Estimates for ideal, clean interfaces

{"formula": "tetragonal Zr5Te4(110)/tetragonal Bi2OS2(001) interface", "xc": "surrogate r2SCAN+rVV10", "remark": "this method failed a lab check: work of separation", "separation work [J/m2]": 0.7}
{"formula": "Pb(111)/HfSi2(101) interface", "xc": "surrogate r2SCAN+rVV10", "remark": "this method has passed no lab check, and failed one on pairs that react", "ideal work of separation (W_sep) [J/m2]": 1.3}
{"formula": "cubic NiMnSb(111)/cubic Ge(111) interface", "xc": "surrogate r2SCAN+rVV10", "remark": "this method failed a lab check: work of separation", "separation work [J/m2]": 2.8}
{"formula": "B2 PrMg(100)/cubic YB12(110) interface", "xc": "surrogate r2SCAN+rVV10", "separation work [J/m2]": 3.5}
{"formula": "P6/mmm YGa2(0001) on R-3c AlF3(0001)", "xc": "surrogate r2SCAN+rVV10", "remark": "this method failed a lab check: work of separation", "separation work [J/m2]": 1.6}
{"formula": "rhombohedral TlBiTe2(10-14)/cubic CdTe(100) interface", "xc": "surrogate r2SCAN+rVV10", "separation work [J/m2]": 0.6}
{"formula": "cubic SrTl(100)/cubic SrS(100) interface", "xc": "surrogate r2SCAN+rVV10", "remark": "this method failed a lab check: work of separation", "separation work [J/m2]": 0.6}
{"formula": "cubic Fe(100)/rock-salt CdO(100) interface", "xc": "surrogate r2SCAN+rVV10", "remark": "this method failed a lab check: work of separation", "separation work [J/m2]": 1.7}
{"formula": "Ti(0001)/VSi2(11−21) interface", "xc": "surrogate r2SCAN+rVV10", "remark": "this method has passed no lab check, and failed one on pairs that react", "ideal work of separation (W_sep) [J/m2]": 4.5}
{"formula": "P-31m PbSb2O6(10-12) on Pm-3m Rb3AuO(100)", "xc": "surrogate r2SCAN+rVV10", "separation work [J/m2]": 1.3}
{"formula": "Ni(001)/GaPO4(01−12) interface", "xc": "surrogate r2SCAN+rVV10", "remark": "this method failed a lab check: a work of adhesion's change between two substrates", "ideal work of separation (W_sep) [J/m2]": 1.7}
{"formula": "fcc Pt(100)/stannite Ag2ZnSnS4(001) interface", "xc": "surrogate r2SCAN+rVV10", "remark": "this method failed a lab check: work of separation", "separation work [J/m2]": 1.6}
{"formula": "rock-salt TmN(100)/rhombohedral RbLaO2(10-14) interface", "xc": "surrogate r2SCAN+rVV10", "separation work [J/m2]": 0.7}
{"formula": "cubic ZrRu(111)/hexagonal Mg(0001) interface", "xc": "surrogate r2SCAN+rVV10", "separation work [J/m2]": 3.1}
{"formula": "tetragonal CoGa3(001)/rhombohedral HgIn(10-14) interface", "xc": "surrogate r2SCAN+rVV10", "separation work [J/m2]": 1.9}
{"formula": "cubic TmAu(100)/tetragonal Y2BiO2(101) interface", "xc": "surrogate r2SCAN+rVV10", "separation work [J/m2]": 2.1}
{"formula": "Fm-3m ZrN(100) on F-43m TiCoSb(110)", "xc": "surrogate r2SCAN+rVV10", "remark": "this method failed a lab check: work of separation", "separation work [J/m2]": 1.9}
{"formula": "tetragonal WB(001)/rutile CoF2(101) interface", "xc": "surrogate r2SCAN+rVV10", "remark": "this method failed a lab check: work of separation", "separation work [J/m2]": 1.3}
{"formula": "C2/m Ni3Sn4(100) on Immm LiC(101)", "xc": "surrogate r2SCAN+rVV10", "remark": "this method failed a lab check: work of separation", "separation work [J/m2]": 1.4}
{"formula": "hexagonal PtSn(10-10)/orthorhombic Sr2Sn(001) interface", "xc": "surrogate r2SCAN+rVV10", "remark": "this method failed a lab check: work of separation", "separation work [J/m2]": 1.6}
{"formula": "β′-TaRu(110)/4H-CdBr2(0001) interface", "xc": "surrogate r2SCAN+rVV10", "remark": "this method failed a lab check: work of separation", "separation work [J/m2]": 0.6}
{"formula": "tetragonal Ta5Si3(211)/β′-TaRu(111) interface", "xc": "surrogate r2SCAN+rVV10", "separation work [J/m2]": 4.4}
{"formula": "cubic ScPt(110)/hexagonal LaZn5(0001) interface", "xc": "surrogate r2SCAN+rVV10", "separation work [J/m2]": 2.6}
{"formula": "P-3m1 NiTe2(0001) on P63/mmc Zn(0001)", "xc": "surrogate r2SCAN+rVV10", "separation work [J/m2]": 0.7}